Machine-learning estimates, not calculations

SiC, interstitial Co carrying total charge +1, 3C; ML-HSE06; hopping barrier for long-range diffusion 2.73 eV